Compound; Symmetry; System; Method; Remark; Result
orthorhombic Mn₂SiMg₂; Cmmm; -; ML-r2SCAN meta-GGA; -; absolute spin polarisation at the Fermi level 0.1 %
TaI3; Cmcm; -; ML-r2SCAN+rVV10; -; largest frequency gap in the phonon band structure 12 1/cm
Ti12Fe5Ni6Mo3Ir10; P-4m2; -; ML-r2SCAN meta-GGA; -; reflectivity (450 nm) 56.7 %
rhombohedral InTiS₂; R3̄m; -; ML-r2SCAN meta-GGA; -; reflectivity (450 nm) 38.0 %
amorphous Si58Ti25Zr17 oxide; -; -; ML-r2SCAN with HSE06's shift; "a learned potential made the glass; this method failed a lab check"; index of refraction at 633 nm 1.757
Dy2Be2SnO7; P-421m; at 300 K; ML-r2SCAN meta-GGA; -; mode-heat-capacity-weighted average anharmonic linewidth as a percentage of frequency 2.82
orthorhombic DyYZr₄F₂₂; C222₁; -; ML-r2SCAN meta-GGA; -; Debye temperature from the mean lattice vibrational frequency 550 K
Y5ZrRu6; Immm; -; ML-r2SCAN meta-GGA; -; bare intraband plasma frequency ħω_p 6.05 eV